Approximate values: calculated results with some random noise added.

Evaluating the p-type barrier height for ZnO(0001) contacted by NbB (remark: this method failed its lab check) with approximate r2SCAN with HSE06 band edges gives 2.9 eV.
For the E_m (3D) for Va_N-mediated S_N diffusion in zinc-blende BN (doubly positive), the approximate HSE06 hybrid DFT value is 7.4 eV.
The valence-band edge of AlSb above that of GaSb obtained with approximate HSE06 + spin-orbit coupling for the AlSb/GaSb interface grown on InAs(110) is -0.47 eV.
Here the E_m (3D) for Va_O-mediated S_O diffusion in garnet Al5O12Y3 (doubly positive) is given by approximate HSE06 hybrid DFT as 1.88 eV.
What does approximate HSE06 hybrid DFT give for the metastable double acceptor level (2−/−) below E_c of a B-for-Si substitution adjacent to the Li interstitial in α-quartz O2Si (remark: the host may rearrange around B_Si–Li_i(-2); some electrons of B_Si–Li_i(-2) may be the host's own; B_Si–Li_i(-2) may not be converged)? 0.46 eV.
Note that the approximate r2SCAN meta-GGA W_sep (unrelaxed) for a Cr gate electrode on a-HfSiO4 (remark: a learned potential made the glass) is 1.6 J/m².
This section concerns Va_Ni-mediated In_Ni diffusion in fcc Ni, whose monovacancy formation energy in approximate r2SCAN meta-GGA is about 1.57 eV.
For the highest transition-state energy among solute hops of Va_Ge-mediated Si_Ge diffusion in rutile GeO2 (net charge -4), approximate r2SCAN meta-GGA yields 1.97 eV.
